Surrogate-model predictions

Formula	Symmetry	System	Functional	Remark	Result
germanium (Ge)	-	nitrogen interstitial paired with a substitutional carbon impurity	surrogate HSE06	shallow levels aren't counted	(0/+1) thermodynamic transition level above the valence band edge 0.23 eV
4H-silicon carbide	-	sulfur dopant on a carbon site paired with a magnesium dopant on a silicon site	ML-predicted HSE06	shallow levels aren't counted	(0/+1) thermodynamic transition level above the valence band edge 0.34 eV
wurtzite beryllia	P6_3mc, #186	tantalum dopant on a beryllium site paired with a copper dopant on a beryllium site	estimated HSE06	shallow levels aren't counted	(+1/+2) thermodynamic transition level above the valence band edge 3.67 eV
theta-aluminum oxide	-	carbon interstitial paired with a lanthanum dopant on an aluminum site	ML-estimated HSE06	shallow levels aren't counted	(0/+1) thermodynamic transition level above the valence band edge 3.18 eV
IGZO (InGaZnO4)	P2/m, #10	tin dopant on a gallium site paired with a potassium dopant on an indium site, ordered mixed crystal	ML-HSE06	shallow levels aren't counted	(+1/+2) thermodynamic transition level above the valence band edge 0.05 eV
fluorite cerium dioxide	-	nickel interstitial paired with a titanium dopant on a cerium site	ML-estimated HSE06	shallow levels aren't counted	(−1/0) thermodynamic transition level above the valence band edge 3.19 eV
gallium antimonide (GaSb)	-	chlorine interstitial paired with a missing gallium atom	ML-predicted HSE06	shallow levels aren't counted	(−2/−1) thermodynamic transition level above the valence band edge 0.44 eV
hafnia (HfO2)	Pca2_1, #29	carbon interstitial paired with a tantalum dopant on a hafnium site	estimated HSE06	shallow levels aren't counted	(−7/−5) thermodynamic transition level above the valence band edge 5.8 eV
gallium(III) nitride (GaN)	-	vanadium interstitial paired with a silicon dopant on a gallium site	ML-predicted HSE06	shallow levels aren't counted	(+3/+4) thermodynamic transition level above the valence band edge 0.76 eV
quartz (silicon dioxide)	P3_221, #154	antimony dopant on a silicon site paired with a sodium dopant on a silicon site	estimated HSE06	shallow levels aren't counted	(+1/+2) thermodynamic transition level above the valence band edge 0.62 eV
zircon-type hafnium orthosilicate	-	yttrium dopant on a hafnium site paired with a fluorine dopant on an oxygen site	estimated HSE06	shallow levels aren't counted	(−2/0) thermodynamic transition level above the valence band edge 5.91 eV
silicon (Si)	-	lithium interstitial paired with a substitutional oxygen impurity	ML-HSE06	shallow levels aren't counted	(−1/0) thermodynamic transition level above the valence band edge 1.03 eV
ordered Hf0.5Zr0.5O2	Pc, #7	gallium dopant on a hafnium site paired with a boron dopant on a zirconium site, ordered mixed crystal	estimated HSE06	shallow levels aren't counted	(−2/0) thermodynamic transition level above the valence band edge 1.4 eV
monoclinic ZrO2	P21/c	Nb on Zr's site next to interstitial K	ML-predicted HSE06	shallow levels aren't counted	(0/+1) thermodynamic transition level above the valence band edge 4.14 eV
rutile stannic oxide	-	titanium dopant on a tin site paired with a scandium dopant on a tin site	ML-estimated HSE06	shallow levels aren't counted	(0/+1) thermodynamic transition level above the valence band edge 0.56 eV
zinc-blende GaAs	F-43m	Sr on Ga's site next to interstitial vanadium (V, which isn't a vacancy)	ML-HSE06	shallow levels aren't counted	(0/+1) thermodynamic transition level above the valence band edge 0.73 eV
bixbyite In2O3	Ia-3	N on O's site next to interstitial Ni	estimated HSE06	shallow levels aren't counted	(+5/+6) thermodynamic transition level above the valence band edge 0.4 eV
cubic boron arsenide	-	lithium interstitial paired with an iron dopant on a boron site	ML-estimated HSE06	shallow levels aren't counted	(0/+2) thermodynamic transition level above the valence band edge 0.2 eV
zinc-blende SiGe	F-43m	vacancy of Si next to interstitial N, an ordered alloy	surrogate HSE06	shallow levels aren't counted	(0/+1) thermodynamic transition level above the valence band edge 0.11 eV
cubic Y2O3	Ia-3	Lu on Y's site next to Se on O's site	estimated HSE06	shallow levels aren't counted	(−2/−1) thermodynamic transition level above the valence band edge 5.53 eV
diamond (carbon)	-	hydrogen interstitial paired with a substitutional phosphorus impurity	ML-HSE06	shallow levels aren't counted	(+1/+2) thermodynamic transition level above the valence band edge 0.53 eV
zinc(II) selenide (ZnSe)	-	chromium interstitial paired with an indium dopant on a zinc site	ML-HSE06	shallow levels aren't counted	(+1/+2) thermodynamic transition level above the valence band edge 1.18 eV
indium(III) phosphide (InP)	-	hydrogen interstitial paired with a lithium dopant on an indium site	ML-HSE06	shallow levels aren't counted	(−1/0) thermodynamic transition level above the valence band edge 0.09 eV
calcium fluoride (CaF2)	Fm-3m, #225	beryllium interstitial paired with a tantalum dopant on a calcium site	estimated HSE06	shallow levels aren't counted	(−2/−1) thermodynamic transition level above the valence band edge 8.99 eV